Surrogate-model predictions

surrogate DFT (r2SCAN) predicts that diffusion of the Te_O-v_O complex in corundum aluminium oxide (q = +1) has a migration barrier of 4.19 eV.
estimated hybrid DFT (HSE06) gives a complex of Sc on the Hf site and Ta on the Hf site (Sc_Hf–Ta_Hf) in baddeleyite-type hafnium dioxide a pair binding energy ((Sc_Hf-Ta_Hf)⁺ from Sc_Hf⁰ + Ta_Hf⁺, energy released on pairing) of 0.07 eV.
surrogate hybrid DFT (HSE06) gives a complex of Ta on the Zr site and Ti on the Zr site (Ta_Zr–Ti_Zr) in monoclinic zirconium oxide a pair binding energy (Fermi energy at mid-gap, energy released on pairing) of 0.08 eV.
estimated hybrid DFT (HSE06) gives Ga on Si's site next to interstitial H in α-quartz SiO2 (space group P3221) a pair binding energy ((Ga_Si-Hᵢ)²⁻ from Ga_Si⁻ + Hᵢ⁻, energy released on pairing) of -0.81 eV.
ML-hybrid DFT (HSE06) predicts that Cu on C's site next to Mg on Si's site in 4H-SiC (space group P63mc) has a pair binding energy ((Cu_C-Mg_Si)⁰ from Cu_C⁰ + Mg_Si⁰, energy released on pairing) of 2.45 eV.
estimated hybrid DFT (HSE06) gives a complex of Cl on the N site and interstitial Ga (Cl_N–Gaᵢ) in gallium(III) nitride (GaN) a pair binding energy ((Cl_N-Gaᵢ)⁺ from Cl_N⁰ + Gaᵢ⁺, energy released on pairing) of 0.62 eV.